HgCdTe<sub>2</sub> (space group P-4m2), interstitial Al atom (Al<sub>i</sub>) | an ML model of the study of a defect (r²SCAN+rVV10, against HSE06's band edges) (remark: further charges may be stable) | ΔE<sub>f</sub> of the defect at midgap under optimal growth conditions for its formation 1.11 eV
SbAsTe<sub>3</sub> (space group R3m), Sb antisite on the Te site (SbTe), under the most favorable growth conditions for the defect | ML-r²SCAN+rVV10 with HSE06 band edges (remark: further charges may be stable) | ΔH<sub>f</sub> (E<sub>F</sub> = E<sub>VBM</sub> + E<sub>g</sub>/2) 0.17 eV
BSbO4 (space group C2/m), B vacancy, in the growth that favours it most | ML-r²SCAN with HSE06 band edges (remark: further charges may be stable) | ΔH<sub>f</sub> (E<sub>F</sub> = E<sub>VBM</sub> + E<sub>g</sub>/2) 5.01 eV
KGeB<sub>3</sub> (space group Cmcm), Ba dopant on a K site (BaK), under the most favorable growth conditions for the defect | ML-r²SCAN with HSE06 band edges (remark: further charges may be stable) | ΔH<sub>f</sub> (E<sub>F</sub> = E<sub>VBM</sub> + E<sub>g</sub>/2) 0.84 eV
CaO (space group Fm-3m), interstitial H atom (H<sub>i</sub>) | an ML model of the study of a defect (r²SCAN, against HSE06's band edges) (remark: further charges may be stable) | ΔE<sub>f</sub> of the defect at midgap under optimal growth conditions for its formation 1.75 eV
Cd<sub>2</sub>SnSiAs<sub>4</sub> (space group I-4), F dopant on an As site (FAs), under the most favorable growth conditions for the defect | ML-r²SCAN with HSE06 band edges (remark: further charges may be stable) | ΔH<sub>f</sub> (E<sub>F</sub> = E<sub>VBM</sub> + E<sub>g</sub>/2) 1.53 eV
Mg2Ge2AsP3 (space group C2), As on P's site, in the growth that favours it most | ML-r²SCAN with HSE06 band edges (remark: further charges may be stable) | ΔH<sub>f</sub> (E<sub>F</sub> = E<sub>VBM</sub> + E<sub>g</sub>/2) 0.06 eV
CaTiO<sub>3</sub> (space group Pnma), Bi dopant on a Ti site (BiTi) | an ML model of the study of a defect (r²SCAN, against HSE06's band edges) (remark: further charges may be stable) | ΔE<sub>f</sub> of the defect at midgap under optimal growth conditions for its formation 1.08 eV
aragonite-type PrBO<sub>3</sub>, Cl dopant on an O site (ClO), under the most favorable growth conditions for the defect | ML-r²SCAN with HSE06 band edges (remark: further charges may be stable) | ΔH<sub>f</sub> (E<sub>F</sub> = E<sub>VBM</sub> + E<sub>g</sub>/2) 2.19 eV
Ca<sub>2</sub>Al<sub>2</sub>O<sub>5</sub> (space group Ima2), interstitial B atom (B<sub>i</sub>), under the most favorable growth conditions for the defect | ML-r²SCAN with HSE06 band edges (remark: further charges may be stable) | ΔH<sub>f</sub> (E<sub>F</sub> = E<sub>VBM</sub> + E<sub>g</sub>/2) 2.60 eV
Mg(HF)(AsF<sub>6</sub>)<sub>2</sub> (space group P2<sub>1</sub>/c), native H interstitial (H<sub>i</sub>), under the most favorable growth conditions for the defect | ML-r²SCAN with HSE06 band edges (remark: further charges may be stable) | ΔH<sub>f</sub> (E<sub>F</sub> = E<sub>VBM</sub> + E<sub>g</sub>/2) 0.39 eV
Po3ZrO8 (space group P-1), interstitial Po, in the growth that favours it most | ML-r²SCAN with HSE06 band edges (remark: further charges may be stable) | ΔH<sub>f</sub> (E<sub>F</sub> = E<sub>VBM</sub> + E<sub>g</sub>/2) 2.88 eV
Cd2GeP4 (space group Pnma), S on P's site, in the growth that favours it most | ML-r²SCAN with HSE06 band edges (remark: further charges may be stable) | ΔH<sub>f</sub> (E<sub>F</sub> = E<sub>VBM</sub> + E<sub>g</sub>/2) 0.81 eV
Ba<sub>3</sub>Al<sub>3</sub>As<sub>5</sub> (space group R-3c), S dopant on an As site (SAs), under the most favorable growth conditions for the defect | ML-r²SCAN+rVV10 with HSE06 band edges (remark: further charges may be stable) | ΔH<sub>f</sub> (E<sub>F</sub> = E<sub>VBM</sub> + E<sub>g</sub>/2) 0.74 eV
BaCe<sub>2</sub>NiS<sub>5</sub> (space group I4/mcm), Ni antisite on the Ce site (NiCe), under the most favorable growth conditions for the defect | ML-r²SCAN+rVV10 with HSE06 band edges (remark: further charges may be stable) | ΔH<sub>f</sub> (E<sub>F</sub> = E<sub>VBM</sub> + E<sub>g</sub>/2) 1.38 eV
AlN (space group P63mc), Be on Al's site, in the growth that favours it most | ML-r²SCAN with HSE06 band edges (remark: further charges may be stable) | ΔH<sub>f</sub> (E<sub>F</sub> = E<sub>VBM</sub> + E<sub>g</sub>/2) 1.05 eV
PbSe (space group Fm-3m), interstitial H atom (H<sub>i</sub>) | an ML model of the study of a defect (r²SCAN+rVV10, against HSE06's band edges) (remark: further charges may be stable) | ΔE<sub>f</sub> of the defect at midgap under optimal growth conditions for its formation 1.72 eV
BaTi4O9 (space group Pmmn), Ge on O's site, in the growth that favours it most | ML-r²SCAN with HSE06 band edges (remark: further charges may be stable) | ΔH<sub>f</sub> (E<sub>F</sub> = E<sub>VBM</sub> + E<sub>g</sub>/2) 0.64 eV
Sr<sub>2</sub>Al<sub>2</sub>O<sub>5</sub> (space group P6<sub>3</sub>/m), native Al interstitial (Al<sub>i</sub>), under the most favorable growth conditions for the defect | ML-r²SCAN with HSE06 band edges (remark: further charges may be stable) | ΔH<sub>f</sub> (E<sub>F</sub> = E<sub>VBM</sub> + E<sub>g</sub>/2) 0.63 eV
MgHgTe<sub>2</sub> (space group I-42d), N dopant on a Te site (NTe), under the most favorable growth conditions for the defect | ML-r²SCAN+rVV10 with HSE06 band edges (remark: further charges may be stable) | ΔH<sub>f</sub> (E<sub>F</sub> = E<sub>VBM</sub> + E<sub>g</sub>/2) 2.85 eV
LaCuW<sub>2</sub>O<sub>8</sub> (space group P-1), Cu-site vacancy (VCu), under the most favorable growth conditions for the defect | ML-r²SCAN with HSE06 band edges (remark: further charges may be stable) | ΔH<sub>f</sub> (E<sub>F</sub> = E<sub>VBM</sub> + E<sub>g</sub>/2) -0.24 eV
Cu2SiSe3 (space group Cc, #9), substitutional Pr on the Cu site, in the growth that favours it most | ML-r²SCAN with HSE06 band edges (remark: further charges may be stable) | ΔH<sub>f</sub> (E<sub>F</sub> = E<sub>VBM</sub> + E<sub>g</sub>/2) 3.31 eV
BeZnSn2As4 (space group I-4), interstitial H, in the growth that favours it most | ML-r²SCAN with HSE06 band edges (remark: further charges may be stable) | ΔH<sub>f</sub> (E<sub>F</sub> = E<sub>VBM</sub> + E<sub>g</sub>/2) 1.82 eV
Li2CdGeSe4 (space group Pmn21), Ge on Cd's site, in the growth that favours it most | ML-r²SCAN with HSE06 band edges (remark: further charges may be stable) | ΔH<sub>f</sub> (E<sub>F</sub> = E<sub>VBM</sub> + E<sub>g</sub>/2) 0.79 eV
La<sub>2</sub>Si<sub>2</sub>O<sub>7</sub> (space group P-1), F dopant on an O site (FO) | an ML model of the study of a defect (r²SCAN, against HSE06's band edges) (remark: further charges may be stable) | ΔE<sub>f</sub> of the defect at midgap under optimal growth conditions for its formation 0.15 eV
Bi<sub>6</sub>HfO<sub>8</sub>(PO<sub>4</sub>)<sub>2</sub> (space group C2), S dopant on an O site (SO), under the most favorable growth conditions for the defect | ML-r²SCAN with HSE06 band edges (remark: further charges may be stable) | ΔH<sub>f</sub> (E<sub>F</sub> = E<sub>VBM</sub> + E<sub>g</sub>/2) 1.94 eV
CdIn<sub>2</sub>Te<sub>6</sub>Se<sub>4</sub> (space group Cmcm), Gd dopant on a Cd site (GdCd) | an ML model of the study of a defect (r²SCAN+rVV10, against HSE06's band edges, with one trapped carrier's self-interaction removed) (remark: further charges may be stable) | ΔE<sub>f</sub> of the defect at midgap under optimal growth conditions for its formation 0.51 eV
As<sub>2</sub>Te<sub>3</sub> (space group R-3m), interstitial Na atom (Na<sub>i</sub>) | an ML model of the study of a defect (r²SCAN+rVV10, against HSE06's band edges) (remark: further charges may be stable) | ΔE<sub>f</sub> of the defect at midgap under optimal growth conditions for its formation 1.04 eV
SrHfSnS<sub>5</sub> (space group Imma), Y dopant on a Hf site (YHf), under the most favorable growth conditions for the defect | ML-r²SCAN+rVV10 with HSE06 band edges (remark: further charges may be stable) | ΔH<sub>f</sub> (E<sub>F</sub> = E<sub>VBM</sub> + E<sub>g</sub>/2) 0.84 eV
Ra<sub>2</sub>BiInSe<sub>5</sub> (space group Cmc2<sub>1</sub>), Bi-site vacancy (VBi), under the most favorable growth conditions for the defect | ML-r²SCAN+rVV10 with HSE06 band edges (remark: further charges may be stable) | ΔH<sub>f</sub> (E<sub>F</sub> = E<sub>VBM</sub> + E<sub>g</sub>/2) 1.44 eV
LaPS (space group Pnma), Ga dopant on a S site (GaS), under the most favorable growth conditions for the defect | ML-r²SCAN with HSE06 band edges (remark: further charges may be stable) | ΔH<sub>f</sub> (E<sub>F</sub> = E<sub>VBM</sub> + E<sub>g</sub>/2) 2.14 eV